triclinic C8H5BrN4 (space group P-1) by ML-r²SCAN => E_g (r2SCAN, no SOC) 3.01 eV